Q: What does ML-r2SCAN give for a neutral Sb vacancy in Ta₃SbSe₄ (I-42m) (Sb-rich)?
A: The change of net moment is 0.02 μB.

Q: What does ML-r2SCAN give for a neutral Y vacancy in Y₂Ba₂O₅ (Pnma) (Y-rich)?
A: The change of net moment is 0.98 μB.

Task: estimate the ML-r2SCAN result for a neutral Si vacancy in AgPtSi₂ (P2₁/m) (Si-rich).
Answer: change of net moment 0.00 μB

Q: What does ML-r²SCAN+rVV10 give for a neutral Mo vacancy in WMoS4 (P-6m2) (Mo-rich)?
A: The change of net moment is 0.00 μB.

Q: What does ML-r²SCAN+rVV10 give for a neutral H vacancy in C22H24S4HoO8 (P-1) (H-rich) (remark: 4f moments left out)?
A: The change of net moment is 0.96 μB.

Q: What does ML-r2SCAN give for a neutral Si vacancy in Ca₃Ga₂Si₃S₁₂ (Ia-3d) (Si-rich)?
A: The change of net moment is -0.02 μB.

Q: What does ML-r2SCAN give for a neutral Cr vacancy in Cr₄CoSi (P4/mcc) (Cr-rich)?
A: The change of net moment is 2.66 μB.

Task: estimate the ML-r²SCAN+U result for a neutral Pt vacancy in Pt2CoB6O12 (R-3) (Pt-rich).
Answer: change of net moment 1.05 μB

Q: What does ML-r2SCAN give for a neutral Si vacancy in Zn₂Si₅N₈ (Cc) (Si-rich)?
A: The change of net moment is 0.29 μB.

Task: estimate the ML-r2SCAN result for a neutral Ni vacancy in NiCr₅S₈ (P2/m) (Ni-rich).
Answer: change of net moment 0.27 μB

Task: estimate the ML-r²SCAN+rVV10 result for a neutral Sb vacancy in Ca₆AuSb₂ (P-62m) (Sb-rich).
Answer: change of net moment 0.10 μB

Task: estimate the ML-r2SCAN result for a neutral Au vacancy in Ca₂CuAu₆ (P-3m1) (Au-rich).
Answer: change of net moment 0.00 μB

Q: What does ML-r2SCAN give for a neutral O vacancy in Ti₃SiO₈ (Immm) (O-rich)?
A: The change of net moment is 0.16 μB.

Q: What does ML-r2SCAN give for a neutral B vacancy in Ti6B5 (C2/m) (B-rich)?
A: The change of net moment is 0.01 μB.

Task: estimate the ML-r2SCAN result for a neutral Zr vacancy in Zr₉S₂ (I4₁/amd) (Zr-rich).
Answer: change of net moment 0.01 μB

Q: What does ML-r2SCAN give for a neutral Hg vacancy in Ni₂W(HgN)₈ (I4/mcm) (Hg-rich)?
A: The change of net moment is -0.01 μB.